Neural-network predictions for materials that may not exist

Calculations on SrGd2F8 (strontium gadolinium fluoride) (space group C2/m) with ML-hybrid DFT (HSE06) yield a high-frequency relative permittivity of 2.42.